| crystal | space group | functional | hole mass [m_e] |
|---|---|---|---|
| Cs3Tl2Br9 | R-3c | ML-r2SCAN+rVV10 | 2.0 |
| RbTlPO3 | C2/m | ML-r2SCAN+rVV10 | 1.9 |
| (C6H18N2)Cl2 | P-1 | ML-r2SCAN+rVV10 | 7 |
| Re2SCl12 | P21/m | ML-r2SCAN+rVV10 | 13 |
| Cs3AcV2O8 | P-3m1 | ML-r2SCAN+U | 7 |
| C14H18Cl2Ge2Pd | P-1 | ML-r2SCAN+rVV10 | 10 |
| CdZn2Se3 | Cc | ML-DFT-r2SCAN | 0.7 |
| Li6Sb2O7 | P-1 | ML-DFT-r2SCAN | 2.8 |